Estimated by a model fitted to DFT

4H-SiC, cobalt interstitial migration, +1 charge state
functional: estimated r²SCAN
migration barrier: 2.19 eV

bixbyite Y<sub>2</sub>O<sub>3</sub>, hafnium interstitial migration, +2 charge state
functional: estimated r²SCAN
migration barrier: 2.1 eV

Al2O3 (space group C2/m), Ru migration by the interstitial mechanism, θ-phase, charge +2
functional: estimated HSE
migration barrier: 1.28 eV